# ML estimates for possibly hypothetical materials (not simulated directly)

According to ML-DFT-r2SCAN, amorphous Fe51Co28Si13Ga8 (remark: a learned potential made the glass; the modulus is about 15% above a fully relaxed glass's) has a modulus of elasticity of 152 GPa.
At the ML-r²SCAN+rVV10 level, Se₅₄Ga₃₃Ge₁₃ glass (remark: a learned potential made the glass) shows a modulus of elasticity of 39 GPa.
At the ML-r²SCAN+rVV10 level, Ga₂O₃/In₂O₃-doped ZnO glass (10 mol% Ga₂O₃ and 7.6 mol% In₂O₃) (remark: a learned potential made the glass) shows a modulus of elasticity of 95 GPa.
At the ML-r²SCAN+rVV10 level, BaO-GeO₂ glass (molar ratio 57:43) (remark: a learned potential made the glass) shows a modulus of elasticity of 46 GPa.
At the ML-r²SCAN+rVV10 level, amorphous Al87Sr13 oxide (remark: a learned potential made the glass) shows a modulus of elasticity of 126 GPa.
At the ML-r²SCAN+rVV10 level, GeO₂-WO₃-SnO₂-SiO₂ glass (molar ratio 37:29:23:11) (remark: a learned potential made the glass) shows a modulus of elasticity of 50 GPa.
At the ML-r²SCAN+rVV10 level, In₂O₃-Ga₂O₃-SnO₂ glass (16.5 mol% Ga₂O₃ and 16.5 mol% SnO₂, balance In₂O₃) (remark: a learned potential made the glass) shows a modulus of elasticity of 112 GPa.
According to ML-r²SCAN+rVV10, Si₀.₃₉N₀.₂₈H₀.₃₃ glass (ρ = 2.802 g/cm³) (remark: a learned potential made the glass) has a modulus of elasticity of 190 GPa.
According to ML-r²SCAN+rVV10, amorphous Nb57In43 oxide (remark: a learned potential made the glass) has a modulus of elasticity of 85 GPa.
At the ML-r²SCAN+rVV10 level, Si₀.₇₉La₀.₂₁O₀.₇₂N₀.₇₈ glass (remark: a learned potential made the glass) shows a modulus of elasticity of 129 GPa.
At the ML-r²SCAN+rVV10 level, amorphous As49Ge25Ca12S14 (remark: a learned potential made the glass) shows a modulus of elasticity of 42 GPa.
According to ML-r²SCAN+rVV10, Si₀.₃B₀.₅C₀.₁₃H₀.₀₇ glass (ρ = 1.777 g/cm³) (remark: a learned potential made the glass) has a modulus of elasticity of 101 GPa.
At the ML-r²SCAN+rVV10 level, amorphous Si63Zr37 oxynitride with 67% N (remark: a learned potential made the glass) shows a modulus of elasticity of 163 GPa.
At the ML-r²SCAN+rVV10 level, Te₄₀Se₃₂Hf₁₉Si₉ glass (remark: a learned potential made the glass) shows a modulus of elasticity of 24 GPa.
According to ML-DFT-r2SCAN, non-crystalline Fe₆₈Zr₁₈Si₁₄ (remark: a learned potential made the glass; the modulus is about 15% above a fully relaxed glass's) has a modulus of elasticity of 133 GPa.
At the ML-r²SCAN+rVV10 level, amorphous S41Zr30Ga29 oxide (remark: a learned potential made the glass) shows a modulus of elasticity of 66 GPa.